Approximate values from a learned model.

When BiSnIO6 (space group R3m) is calculated with ML-r2SCAN meta-GGA, the estimated band gap with spin-orbit coupling is 2.1 eV.

When Sr2In3PdAs4 (space group P-4m2) is calculated with ML-r2SCAN meta-GGA, the width of hyperbolic range is 0.21 eV.